Surrogate-model predictions for possibly hypothetical materials:

## amorphous tantalum niobium zirconium oxide (Ta0.51Nb0.29Zr0.2O2.4)
ML-r2SCAN+rVV10 results
remark: a learned potential made the glass
formation energy per atom: -3.09 eV/atom

## As2CsK3Na2 (P3m1)
ML-r2SCAN+rVV10 results
hole mass: 3.3 m₀

## Ta (Im-3m), Ga at infinite dilution
ML-DFT (r2SCAN) results
heat of solution with respect to the pure elemental solute: -0.40 eV

## interface between K(110) and zinc blende-type BP(110)
ML-r2SCAN+rVV10 results
remark: this method failed a lab check
reversible work per unit area to separate the interface into two free surfaces: 1.02 J m-2